ML-r2SCAN with hybrid band edges gives an a-Hf0.8Si0.2O2/MoTe2 monolayer gate stack (remark: a learned potential made the glass; this method failed a lab check) a CBO (Hf0.8Si0.2O2 relative to MoTe2) of 1.77 eV.